Estimates for ideal, clean interfaces

Crystal, Method, Remark, W_sep [J/m^2]
I4/mmm WSi2(001) on Cmcm NaAlF4(010), ML-r²SCAN+rVV10, this method failed a lab check: work of separation, 0.2
Al(111) on Mo2B(101) (CuAl2 structure), ML-r²SCAN+rVV10, "this method has passed no lab check, and failed one on pairs that react", 3.8
Pt₆Si₅ (001)/VIr₃ (111), ML-r²SCAN+rVV10, -, 4.2
Pnma PbCl2(101) on P42/ncm AuI(001), ML-r²SCAN+rVV10, -, 0.2
KBr (110) covered by Sr (111), ML-r²SCAN+rVV10, this method failed a lab check: a work of adhesion's change between two substrates, 0.3
YAlO₃ (010) covered by Sc (0001), ML-r²SCAN+rVV10, this method failed a lab check: a work of adhesion's change between two substrates, 3.6
YVO₄ (100) covered by Zn (0001), ML-r²SCAN+rVV10, this method failed a lab check: a work of adhesion's change between two substrates, 0.5
TiB (001)/ZnCr₂O₄ (100), ML-r²SCAN+rVV10, this method failed a lab check: work of separation, 4.8
tetragonal YSi₂ (001)/KCl (100), ML-r²SCAN+rVV10, this method failed a lab check: work of separation, 0.3
WSi₂ (001)/Cu₂HgGeS₄ (110), ML-r²SCAN+rVV10, this method failed a lab check: work of separation, 1.7
P63/mcm Mn5Ge3(10-10) on Pm-3m SrTl(110), ML-r²SCAN+rVV10, -, 1.7
P6/mmm SrPd5(0001) on P6222 NbSi2(10-11), ML-r²SCAN+rVV10, -, 4.1
MgAu (100)/CuPN₂ (110), ML-r²SCAN+rVV10, this method failed a lab check: work of separation, 2.2
TaC (100)/AuSn₄ (110), ML-r²SCAN+rVV10, -, 1.1
CoAl (100)/ScRh₃ (100), ML-r²SCAN+rVV10, -, 6.2
Co₂FeAl (100)/HgF₂ (110), ML-r²SCAN+rVV10, this method failed a lab check: work of separation, 3.7